Estimates, from a fitted model

Columns: ML-estimated band gap [electron volts]; ML-estimated room-temperature thermal conductivity [W/(m K)]; ML-estimated hardness [GPa]
NaTa3Ca2O10 is 4.1, 1.8, 8.4
Fe2AsSbSe5 is 0.66, 1.6, 1.52
In0.97Ni0.03TaO4 is 4.7, 5.5, 8.4
Sb2Te2.6S0.4 is 0.37, 1.0, 0.65
Ba0.35Ca0.65TiO3 is 3.4, 3.4, 7.6
AgScTi0.9Sn0.1S4 is 0.9, 1.0, 2.56
BaSrSO is 3.7, 2.2, 3.01
HfTa0.42V0.58N3 is 1.4, 4.9, 13.1
Gd9S5.99Se0.01O7.5 is 4.0, 3.8, 5.4
Li2In1.8Sc0.2SiSe6 is 2.6, 1.4, 2.27
RbMnSbS3 is 1.8, 1.0, 1.00
CsIn0.55W1.45O6 is 4.2, 1.7, 3.80
K2ZnGe3Te8 is 1.1, 0.69, 1.43
Mg3Sn1.6Se8Bi1.4 is 1.1, 0.8, 1.63
orthorhombic BaCd0.99Hg0.01SiSe4 (Ama2) is 3.0, 0.71, 2.15
MgCu2SrS4 is 1.7, 1.2, 2.37
Cu(NCO)2 is 2.3, 3.1, 2.90
monoclinic Te0.4PNiS2.6 (C2/m) is 1.5, 4.1, 3.23
Sb0.14In0.86SeI is 2.0, 0.60, 0.91
Lu0.6Dy0.4VO4 is 3.6, 6.5, 7.0
Ag2PdS2 is 0.66, 0.67, 0.92
Se3Ge4S is 1.3, 1.4, 1.34
P0.01V0.99AsO4 is 1.8, 3.2, 5.8
Rb0.98K0.02Ag5S3 is 1.2, 0.25, 0.64